Calculated results with some random noise added

{"compound": "4H-SiC", "system": "C-Sc pair (C_i–Sc_Si)", "method": "approximate DFT-HSE06", "remark": "Sc_Si–C_i(+3) can rearrange into a lower defect; Sc_Si–C_i(+3) may not be converged", "binding energy E_b (positive means attraction) for Sc_Si (q = 0) + C_i (q = +2) + h⁺ → (Sc_Si-C_i) (q = +3) [eV]": 1.11}
{"compound": "wurtzite GaN", "system": "Be-Ca pair (Be_i–Ca_Ga)", "method": "approximate DFT-HSE06", "binding energy E_b (positive means attraction) for neutral defects [eV]": 4.26}
{"compound": "zinc-blende GaAs", "space_group": "F-43m", "system": "O on As's site next to O on As's site", "method": "approximate DFT-HSE06", "binding energy E_b (positive means attraction) for O_As (q = +1) + O_As (q = +1) → (O_As-O_As) (q = +2) [eV]": -0.07}
{"compound": "monoclinic HfO2", "space_group": "P21/c", "system": "Al on Hf's site next to N on O's site", "method": "approximate DFT-HSE06", "(+2/-2) defect level above the top of the valence band [eV]": 3.03}